According to ML-r2SCAN+rVV10, Mg2AlAg15S2O9 [P-1] has a mean electron mass of 0.5 electron masses.
At the ML-r2SCAN+U level, orthorhombic CoMgO4Sn [Imma] shows a mean electron mass of 0.3 electron masses.
At the ML-DFT-r2SCAN level, monoclinic IO4PRa2 [P21/c] shows a mean electron mass of 0.4 electron masses.
At the ML-DFT-r2SCAN level, trigonal Mo2O8RbY [P-3m1] shows a mean electron mass of 1.7 electron masses.
At the ML-r2SCAN+rVV10 level, orthorhombic BrCl3PtRb2 [Amm2] shows a mean electron mass of 0.9 electron masses.
According to ML-DFT-r2SCAN, Na2HfTeO6 [P21/m] has a mean electron mass of 0.6 electron masses.
According to ML-r2SCAN, without spin-orbit coupling, over all directions, rhombohedral Ba3N11SiSrTc3 [R3m] has a mean electron mass of 2.8 electron masses.
According to ML-r2SCAN+rVV10, trigonal Ag2FrRbTe2 [P-3m1] has a mean electron mass of 0.11 electron masses.
According to ML-DFT-r2SCAN, triclinic K2Mo2O7 [P-1] has a mean electron mass of 12 electron masses.
According to ML-r2SCAN+U, triclinic F6HgV [P-1] has a mean electron mass of 8 electron masses.
At the ML-DFT-r2SCAN level, RaLiZn4F11 [P-1] shows a mean electron mass of 0.5 electron masses.
At the ML-r2SCAN+rVV10 level, monoclinic CaP4Pb4Sr [P2] shows a mean electron mass of 0.3 electron masses.
At the ML-DFT-r2SCAN level, trigonal C6Mn2N6Os [P-31m] shows a mean electron mass of 1.5 electron masses.
At the ML-r2SCAN+U level, monoclinic Ca2O6PaV [P21/c] shows a mean electron mass of 7 electron masses.
According to ML-r2SCAN+rVV10, orthorhombic AlAs2K3 [Ibam] has a mean electron mass of 0.20 electron masses.
At the ML-r2SCAN+U level, kosmochlor (CrNaO6Si2) shows a mean electron mass of 5 electron masses.
According to ML-r2SCAN+U, CaLa3MnFeCu2O11 [R-3m] has a mean electron mass of 1.8 electron masses.
At the ML-DFT-r2SCAN level, orthorhombic As2Ga2O7Rb2 [Imm2] shows a mean electron mass of 1.0 electron masses.
According to ML-DFT-r2SCAN, trigonal Na2O8P2Si [P-3] has a mean electron mass of 0.5 electron masses.
According to ML-DFT-r2SCAN, tetragonal HgK2O7Ta2 [I4/mmm] has a mean electron mass of 0.4 electron masses.
According to ML-r2SCAN+U, orthorhombic K3NiO4 [Fmm2] has a mean electron mass of 15 electron masses.
At the ML-r2SCAN+rVV10 level, monoclinic C5GeSi4 [P21/m] shows a mean electron mass of 0.4 electron masses.
According to ML-DFT-r2SCAN, rhombohedral Co2MgO6Sn [R3] has a mean electron mass of 2.1 electron masses.
At the ML-DFT-r2SCAN level, orthorhombic BaBiO6SrY [P222] shows a mean electron mass of 0.6 electron masses.
At the ML-r2SCAN+U level, KV3Ga3ClF14 [C2] shows a mean electron mass of 8 electron masses.
According to ML-DFT-r2SCAN, monoclinic F7FeZn2 [C2/c] has a mean electron mass of 40 electron masses.
According to ML-r2SCAN+rVV10, triclinic Al2Ba2BrClO6Sr2 [P-1] has a mean electron mass of 0.4 electron masses.
According to ML-r2SCAN+rVV10, triclinic C28H46Li2N4 [P-1] has a mean electron mass of 6 electron masses.
At the ML-HSE06 with spin-orbit coupling where it matters, over all directions level, MgInGaO4 [P21] (carriers: electrons) shows a mean electron mass of 0.3 electron masses.
At the ML-DFT-r2SCAN level, orthorhombic F7InNa2Zn [Imm2] shows a mean electron mass of 0.6 electron masses.
According to ML-r2SCAN+U, monoclinic IrNi3O18Sr6V3 [C2/m] has a mean electron mass of 5 electron masses.
At the ML-r2SCAN+U level, trigonal F6InLiMn [P-31c] shows a mean electron mass of 0.6 electron masses.